Rough figures, taken from calculations and perturbed at random

1. monoclinic HfO2 in P21/c, complex of C at an O site and S substituting for O: approximate HSE06 (remark: a level of C_O–S_O may be missing) binding energy (attraction positive) for C_O(+1) + S_O(0) → C_O–S_O(+1) 2.13 eV